Surrogate-model predictions for materials that may not exist (not calculations):

- glassy Ta0.54B0.37Ti0.09O2.08: ML-r²SCAN with HSE06's shift (remark: a learned potential made the glass; this method failed a lab check) predicted Tauc gap energy E_T 4.63 eV
- trigonal AlSiP (space group P3m1), substitutional Se impurity at the P site (Se_P): ML-r²SCAN with HSE06 band edges (remark: further charges may be stable) E(1+/0) - E_VBM 1.63 eV
- ThNH (space group P4/nmm), (101) surface: ML-r²SCAN+rVV10 E_vac − E_VBM 4.42 eV
- a-SiO2 with a La3Au metal gate: ML-r2SCAN meta-GGA (remark: a learned potential made the glass) unrelaxed work of adhesion 2.78 J/m²
- monoclinic Zr3O3N2 (0 1 0) surface (space group Cm), from the bulk band edges: ML-r2SCAN meta-GGA E_vac − E_VBM 5.39 eV
- Sn(100) on CuAlO2(01−12) (delafossite structure): ML-r²SCAN+rVV10 with HSE06 band edges barrier height Φ_Bn 1.56 eV
- orthorhombic La2CoNiGe4 (space group Amm2): ML-r2SCAN meta-GGA bulk modulus B 98 GPa
- orthorhombic Hf2HgPt2Au (0 0 1) surface (space group Pmmn): ML-r2SCAN meta-GGA work function Φ 4.53 eV
- monoclinic NaAgAu2Ti2O6 (1 0 0) surface (space group C2/m): ML-r2SCAN meta-GGA E_ads(O) from r2SCAN 3.17 eV
- AgAlTi2O6 (space group Pbam): ML-r²SCAN+rVV10 hole effective mass 5.5 m0
- cubic CoRh3 (2 2 1) surface (space group Pm-3m): ML-r2SCAN meta-GGA work function Φ 4.74 eV
- cubic BaSe (barium selenide) (space group Fm-3m), substitutional Li impurity at the Se site (Li_Se): ML-HSE06 hybrid DFT (remark: further charges may be stable) E(0/1-) - E_VBM 2.98 eV
- orthorhombic Ca2SbN3 (1 0 0) surface (space group Cmc2_1), from the bulk band edges: ML-HSE06 hybrid DFT E_vac − E_VBM 3.94 eV
- hexagonal HoInO3, neutral O vacancy (V_O), O-rich limit: ML-r2SCAN meta-GGA defect formation enthalpy ΔH_f 4.23 eV
- triclinic Gd4Sc4SnO14 (space group P-1): ML-r2SCAN meta-GGA ε_∞ (r2SCAN) 4.37
- cubic BaGaO3 (space group Pm-3m): ML-r²SCAN, quasi-harmonic to first order r²SCAN orientation-averaged coefficient of linear thermal expansion at room temperature 14.6 ×10⁻⁶ K⁻¹